Estimated by a model fitted to DFT

## monoclinic HfO2 (space group P2_1/c), complex formed by Hf-site B and H at an interstitial site (B_Hf–H_i)
surrogate HSE results
remark: shallow levels aren't counted
transition level above valence band (0/-2): 4.17 eV